{"compound": "tetragonal CdSnAs2(110) grown on tetragonal Ga2AsP(112) [zincblende (110)]", "method": "ML-r2SCAN+rVV10 with HSE06 band edges", "Ev(CdSnAs2) - Ev(Ga2AsP) [eV]": 0.12}